# Predictions of a model fitted to DFT for known or invented materials (not simulated directly)

Q: What does ML-DFT-r2SCAN give for Ge2MoO5 (space group C2/c)?
A: The heat of formation is -1.68 eV atom⁻¹.

Q: What does ML-DFT-r2SCAN give for the (102) facet of Ga3AlAs4 (space group I-42m, no. 121)?
A: The surface energy σ is 0.74 J/m2.

Q: What does an ML model of a dielectric-dependent hybrid + SOC give for β-Al1.25Ga0.75O3/β-Ga2O3 on β-Al0.5In0.25Ga1.25O3(−201) (remark: this method failed a lab check)?
A: The valence band offset Ev(first layer) − Ev(second layer) is -0.25 eV.

Q: What does ML-DFT-r2SCAN give for Ba2ZrO4 (space group Pbam) (remark: without LO-TO splitting)?
A: The highest phonon wavenumber at q = 0 (without LO–TO splitting) is 589 1/cm.